Task: estimate the ML-r2SCAN+rVV10 result for Pm-3m YB6(111) on P-3m1 CaCd2As2(0001) (remark: this method failed a lab check).
Answer: work of separation 0.8 J/m²

Task: estimate the ML-r2SCAN+rVV10 result for the barium peroxide (001) (I4/mmm)/SiGe (110) (F-43m) interface (remark: this method failed a lab check).
Answer: work of separation 1.5 J/m²

Q: What does ML-r2SCAN+rVV10 give for P63/mmc Nb2AlC(0001) on Im-3m Nb(110) (remark: this method failed a lab check)?
A: The work of separation is 5.1 J/m².

Q: What does ML-r2SCAN+rVV10 give for the zirconium diboride (10-11) (P6/mmm)/Li2PdO2 (001) (Immm) interface (remark: this method failed a lab check)?
A: The work of separation is 1.9 J/m².

Task: estimate the ML-r2SCAN+rVV10 result for the SrMg2N2 (0001) (P-3m1)/copper(I) iodide (110) (F-43m) interface, coincidence cell 2 (remark: this method failed a lab check).
Answer: work of separation 0.6 J/m²

Q: What does ML-r2SCAN+rVV10 give for the LaMg (100) (Pm-3m)/RbLuS2 (0001) (R-3m) interface (remark: this method failed a lab check)?
A: The work of separation is 0.2 J/m².

Q: What does ML-r2SCAN+rVV10 give for the cadmium diphosphide (100) (Pna2_1)/strontium zinc oxide (001) (Pnma) interface (remark: this method failed a lab check)?
A: The work of separation is 1.0 J/m².

Task: estimate the ML-r2SCAN+rVV10 result for the calcium stannate (010) (Pnma)/LaCuO2 (01-12) (R-3m) interface (remark: this method failed a lab check).
Answer: work of separation 1.6 J/m²